{"compound": "YMnAsO6(11-23)", "space_group": "P312", "method": "ML-r²SCAN", "E_surf [J/m²]": 1.33}
{"compound": "ZrCrRh2", "space_group": "Pbam", "system": "Cr and Rh on each other's sites, charge: 0", "method": "ML-r²SCAN", "formation energy of a close antisite pair [eV]": 0.85}
{"compound": "MgGa2Ge2(10-11)", "space_group": "P-3m1", "method": "ML-r²SCAN", "electron work function [eV]": 4.08}
{"compound": "amorphous Al19Si9.1Ti8.4O63.5", "method": "ML-r2SCAN+rVV10", "remark": "a learned potential made the glass", "formation energy per atom [eV per atom]": -3.15}
{"compound": "amorphous Si–Zr–Al–Zn–O–N (29.9 at.% Si, 2.6 at.% Zr, 3 at.% Al, 1.9 at.% Zn, 45.1 at.% O and 17.5 at.% N)", "method": "ML-r2SCAN+rVV10", "remark": "a learned potential made the glass", "Young modulus [GPa]": 115}
{"compound": "HoZrN2", "space_group": "Pmmn", "system": "(001) surface", "method": "an ML model of the study of adsorption in HSE06 (starting from r2SCAN's structures)", "DFT-HSE06 adsorption energy of atomic hydrogen [eV]": -0.34}
{"compound": "Be2GeON2", "space_group": "P63mc", "system": "neutral O monovacancy (VO), O-rich conditions", "method": "ML-r²SCAN", "formation energy [eV]": 5.83}
{"compound": "Zr4Ni7Si6", "space_group": "Im-3m", "method": "ML-r²SCAN", "incompressibility [GPa]": 180}